Estimates, from a fitted model

Columns: ML-estimated E_g^dir [eV]; ML-estimated volume per atom [Å³ per atom]; ML-estimated thermal conductivity λ [W/(m K)]
Zn0.4Cd2.6P2, 0.8 22.2 2.12
Pd3SnNa7N7, 1.9 14.29 3.72
Cs2N3, 2.5 27.1 1.24
Sn2K6S7, 3.5 30.2 1.22
In3As3Ir, 0.75 23.2 2.27
Ga1.87Fe0.13O3, 4.2 10.60 7.7
NaPrP2O6, 6.5 13.44 1.69
Nb0.5Te0.23B0.5O1.77, 2.2 13.81 5.2
AlPIr, 1.3 14.99 9.8
TaZrBaKS6, 1.9 25.5 0.85
CdLi2O2, 3.9 10.32 6.0
PbCuDySe3, 1.7 24.2 0.76
SrLa2Al2S7, 2.9 22.8 0.91
EuHGa5O9, 3.2 11.86 3.39
VCa14B6N17, 2.8 14.32 3.89
Ni2Bi2O7, 1.0 11.58 4.20